{"compound": "Na3BP2", "space_group": "P2_1/c", "system": "Si-for-B substitution", "method": "ML-r²SCAN with HSE06 band edges", "remark": "further charges may be stable", "acceptor ionization energy (0/-) [eV]": 1.51}
{"compound": "WMg2O5", "space_group": "C2/c", "system": "antisite Mg on the W sublattice", "method": "ML-DD-RSH-CAM", "remark": "further charges may be stable", "acceptor ionization energy (0/-) [eV]": 2.50}
{"compound": "Er3CuSiS7", "space_group": "P63", "system": "Al on Si's site", "method": "ML-r²SCAN+rVV10 with HSE06 band edges", "remark": "further charges may be stable; 4f levels left out", "acceptor ionization energy (0/-) [eV]": 0.26}
{"compound": "Sn3Ba4O10", "space_group": "I4/mmm", "system": "N-for-O substitution", "method": "ML-r²SCAN with HSE06 band edges", "remark": "further charges may be stable", "acceptor ionization energy (0/-) [eV]": 2.28}
{"compound": "SrSnS3", "space_group": "Pnma", "system": "As on Sn's site", "method": "ML-r²SCAN with HSE06 band edges", "remark": "further charges may be stable", "acceptor ionization energy (0/-) [eV]": 1.06}
{"compound": "Ge", "space_group": "Pnnm", "system": "Ge vacancy", "method": "ML-r²SCAN with HSE06 band edges", "remark": "further charges may be stable", "acceptor ionization energy (0/-) [eV]": 0.21}
{"compound": "In4RaSe7", "space_group": "Pc", "system": "vacant Se site", "method": "ML-HSE06", "remark": "further charges may be stable", "acceptor ionization energy (0/-) [eV]": 1.96}
{"compound": "tetragonal LiBO2", "system": "Si-for-B substitution", "method": "ML-r²SCAN with HSE06 band edges", "remark": "further charges may be stable", "acceptor ionization energy (0/-) [eV]": 7.40}
{"compound": "InAgSeS", "space_group": "Cc", "system": "As-for-S substitution", "method": "ML-r²SCAN+rVV10 with HSE06 band edges", "remark": "further charges may be stable", "acceptor ionization energy (0/-) [eV]": 0.85}
{"compound": "ordered CuAlTe0.5Se1.5", "space_group": "C2", "system": "vacant Se site", "method": "ML-r²SCAN with HSE06 band edges", "remark": "further charges may be stable", "acceptor ionization energy (0/-) [eV]": 1.39}
{"compound": "Ag2ZnHfSe4", "space_group": "I-4", "system": "Se vacancy", "method": "ML-DD-RSH-CAM", "remark": "further charges may be stable", "acceptor ionization energy (0/-) [eV]": 2.45}
{"compound": "SiC", "space_group": "F-43m", "system": "Al-for-Si substitution", "method": "ML-HSE06", "remark": "further charges may be stable", "acceptor ionization energy (0/-) [eV]": 0.17}
{"compound": "ordered MgSn0.5Si0.5As2", "space_group": "I-4", "system": "P-for-As substitution", "method": "ML-r²SCAN+rVV10 with HSE06 band edges", "remark": "further charges may be stable", "acceptor ionization energy (0/-) [eV]": 2.02}
{"compound": "SnBeAsP", "space_group": "I2_12_12_1", "system": "Ag-for-Sn substitution", "method": "ML-r²SCAN with HSE06 band edges", "remark": "further charges may be stable", "acceptor ionization energy (0/-) [eV]": 0.30}
{"compound": "ScAgSe2", "space_group": "P2_12_12_1", "system": "Sr-for-Ag substitution", "method": "ML-r²SCAN+rVV10 with HSE06 band edges", "remark": "further charges may be stable", "acceptor ionization energy (0/-) [eV]": 1.70}
{"compound": "CdSiAs2", "space_group": "I-42d", "system": "Li-for-Cd substitution", "method": "ML-r²SCAN with HSE06 band edges", "remark": "further charges may be stable", "acceptor ionization energy (0/-) [eV]": 0.00}
{"compound": "ordered In0.75Al0.25As", "space_group": "P-43m", "system": "C-for-As substitution", "method": "ML-r²SCAN+rVV10 with HSE06 band edges", "remark": "further charges may be stable", "acceptor ionization energy (0/-) [eV]": 0.04}
{"compound": "MnGaCo2Se4", "space_group": "I-42m", "system": "F-for-Se substitution", "method": "ML-r²SCAN with HSE06 band edges", "remark": "further charges may be stable", "acceptor ionization energy (0/-) [eV]": 1.30}
{"compound": "WO3", "space_group": "R-3c", "system": "As-for-W substitution", "method": "ML-DD-RSH-CAM", "remark": "further charges may be stable", "acceptor ionization energy (0/-) [eV]": 1.47}
{"compound": "double perovskite MoZnBa2O6", "system": "Li-for-Zn substitution", "method": "ML-DD-RSH-CAM", "remark": "further charges may be stable", "acceptor ionization energy (0/-) [eV]": 1.37}
{"compound": "InSe", "space_group": "C2/m", "system": "antisite Se on the In sublattice", "method": "ML-DD-RSH-CAM", "remark": "further charges may be stable", "acceptor ionization energy (0/-) [eV]": 0.76}
{"compound": "Y3NbO7", "space_group": "C2221", "system": "Nb on Y's site", "method": "ML-DD-RSH-CAM", "remark": "further charges may be stable", "acceptor ionization energy (0/-) [eV]": 4.60}
{"compound": "Sr3P2", "space_group": "I-42d", "system": "C-for-P substitution", "method": "ML-HSE06", "remark": "further charges may be stable", "acceptor ionization energy (0/-) [eV]": 1.16}
{"compound": "RhAgO2", "space_group": "R-3m", "system": "C-for-O substitution", "method": "ML-r²SCAN with HSE06 band edges", "remark": "further charges may be stable", "acceptor ionization energy (0/-) [eV]": 1.41}
{"compound": "ordered Cd0.75Zn0.25Te", "space_group": "P-43m", "system": "Rb-for-Zn substitution", "method": "ML-DD-RSH-CAM", "remark": "further charges may be stable", "acceptor ionization energy (0/-) [eV]": 0.39}
{"compound": "Zn3CaO4", "space_group": "Cm", "system": "Li-for-Ca substitution", "method": "ML-r²SCAN with HSE06 band edges", "remark": "further charges may be stable", "acceptor ionization energy (0/-) [eV]": 1.27}
{"compound": "Ti2Ca3O7", "space_group": "Cmc2_1", "system": "Y-for-Ti substitution", "method": "ML-r²SCAN with HSE06 band edges", "remark": "further charges may be stable", "acceptor ionization energy (0/-) [eV]": 0.91}
{"compound": "rhombohedral ErOF", "system": "vacant F site", "method": "ML-r²SCAN with HSE06 band edges", "remark": "further charges may be stable; 4f levels left out", "acceptor ionization energy (0/-) [eV]": 5.82}
{"compound": "Sc4Ba3O9", "space_group": "R-3m", "system": "K-for-Ba substitution", "method": "ML-DD-RSH-CAM", "remark": "further charges may be stable", "acceptor ionization energy (0/-) [eV]": 1.24}
{"compound": "AgSnO5As", "space_group": "C2/c", "system": "N-for-O substitution", "method": "ML-HSE06", "remark": "further charges may be stable", "acceptor ionization energy (0/-) [eV]": 1.31}
{"compound": "BeAg2SiS4", "space_group": "Pc", "system": "P-for-S substitution", "method": "ML-r²SCAN+rVV10 with HSE06 band edges", "remark": "further charges may be stable", "acceptor ionization energy (0/-) [eV]": 1.31}
{"compound": "Sr3P14", "space_group": "P2_1/c", "system": "Ge-for-P substitution", "method": "ML-r²SCAN with HSE06 band edges", "remark": "further charges may be stable", "acceptor ionization energy (0/-) [eV]": 0.67}